Rough figures, taken from calculations and perturbed at random.

Turning to F-43m GaP(110) on Ia-3 Y2O3(110), the approximate r2SCAN+rVV10 with HSE06 band edges valence offset (film less substrate) amounts to 3.12 eV.
At the approximate HSE06 level, the binding energy (positive if they attract) (between neutral defects) for a N-on-O substitution adjacent to a Zr-on-Al substitution (NO–ZrAl) in sapphire (alumina) is 4.3 eV.
The value we adopt for the approximate HSE06 binding energy (positive if they attract) (C_O(0) + F_i(0) → C_O–F_i(0)) of a C-on-O substitution adjacent to the F interstitial (C_{O}–F_{i}) in quartz (silica) (P3221) (remark: C_O–F_i can rearrange into a lower defect; F_i can rearrange into a lower defect) is about 4.63 eV.
The approximate HSE06+SOC prediction for the segregation energy from the bulk of sample 3 of the a-Ti0.62(Si,Ge)0.38/Si0.5Ge0.5 junction with S-for-Ge substitution in the amorphous layer (site 8, coordination shell of 9 Ti) is about -3.15 eV.
Turning to C on S's site next to Ta on W's site in 2H-WS2 (P63/mmc), the approximate HSE06 binding energy (positive if they attract) (between neutral defects) amounts to -0.37 eV.
